Property summary for LiBrO2: ML-estimated relative permittivity, 6.1.
Property summary for Cs2NiSe8: ML-estimated fundamental band gap, 1.44 eV.
Property summary for NiY2SeO6: ML-estimated fundamental band gap, 3.09 eV.
Property summary for KGdH8Re4O20: ML-estimated volume per atom V₀, 13.89 Å³.
Property summary for EuCu2Sn0.4Ge0.6Se4: ML-estimated fundamental band gap, 1.56 eV.